# ML estimates for materials that may not exist (not calculations)

CoAl2F8 (C2/m) by ML-r2SCAN+U => predicted energy band gap 3.87 eV